Estimates, from a fitted model

# ML-estimated lattice thermal conductivity [W/(m K)]; ML-estimated Debye temperature [K]; ML-estimated bulk modulus [GPa]
EuKSb = 0.97 174 23.6
FeSb2S = 3.98 294 74
Ag2CdGeTe4 = 0.66 162 42.2
NdNi0.7056Pt0.0144Bi2.14 = 1.36 185 73
PrAlS3 = 2.41 352 83
Sn6Al2Ba5 = 1.06 191 35.3
PdS0.37Se0.37Bi1.9 = 0.74 154 70
CrZn2Bi2 = 2.61 176 52
Ag2TiCs2Se4 = 0.57 162 22.2
Co2Cs0.92Rb0.08S2 (I4/mmm, #139) = 2.56 232 39.6
LuZr0.9Co0.1Sb = 4.32 232 89
La2K3BAs4 = 0.98 199 29.3
Mg10PbSe9S2 = 2.02 320 59
TeFeBi2 = 1.33 132 38.7
CoNb0.648SbTa0.162 = 3.16 355 146
GaPbLa = 2.93 253 62
Mo21Cu5Se23 = 2.39 208 45.5
ZrCo0.94Ir0.06Sb (F-43m, #216) = 11.2 384 139
Hf2HgS4 = 1.72 193 60
Ta0.7452Mn0.0648PdSb = 2.27 206 126